Note: every value here is a machine-learned estimate of the named method's result; none was calculated or measured. Some random noise has been added.

Based on ML-estimated HSE06, the pairing energy for neutral pair from neutral constituents (> 0 is attractive) for the (La_{B}–Sc_{B}) defect complex in c-BN is estimated at about 0.18 eV.
Within the ML-estimated HSE06 approximation, the binding energy (positive if they attract) (between neutral defects) for the chlorine–tellurium complex (Cl_i–Te_O) in monoclinic ZrO2 (#14) takes the value about 1.4 eV.
Note that the ML-estimated HSE06 pair binding energy (positive if bound) for neutral defects for an interstitial Co atom next to an interstitial Mn atom in monoclinic IGZO (P2/m, ordered alloy) is 1.1 eV.
The value we adopt for the ML-estimated HSE06 binding energy E$_b$ (positive = bound) for neutral defects of Bi on O's site next to Cl on O's site in MgO (Fm-3m) is about 4.1 eV.
When B on Zn's site next to Si on O's site in wurtzite ZnO is treated with ML-estimated HSE06, the binding energy of the complex (isolated defects minus complex) for neutral defects is 1.0 eV.
We consider a H atom occupying an O lattice site next to a Pt atom occupying a N lattice site in sinoite (Si₂N₂O), for which the ML-estimated HSE06 binding energy (positive if they attract) (between neutral defects) is 0.7 eV.
System: a defect pair of the Mo interstitial and the Ru interstitial (Mo(i)–Ru(i)) in monoclinic hafnia (P21/c); functional: ML-estimated HSE06; pairing energy (neutral defects, > 0 is attractive): 0.6 eV.
The table lists the ML-estimated HSE06 binding energy (positive if they attract) (between neutral defects) for the complex formed by aluminum-site tantalum and aluminum-site lanthanum in wurtzite aluminum nitride as 0.11 eV.
Within ML-estimated HSE06, the complex binding energy (neutral defects, positive if bound) for interstitial Li next to interstitial Zr in α-quartz SiO2 (P3221) comes to 0.0 eV.
For P on Si's site next to interstitial S in beta-Si3N4 (P63/m), the pairing energy (neutral defects, energy cost of separating the pair) expected from ML-estimated HSE06 is about 3.3 eV.
The binding energy (energy cost of separating the pair) for neutral defects for As on O's site next to interstitial B in wurtzite ZnO (P63mc), according to ML-estimated HSE06, is 1.67 eV.
The short answer is that the ML-estimated HSE06 binding energy (positive if they attract) (between neutral defects) for an Al–As defect pair (AlZn–AsGa) in indium gallium zinc oxide (InGaZnO4) (P2/m, an ordered alloy) is 1.0 eV.
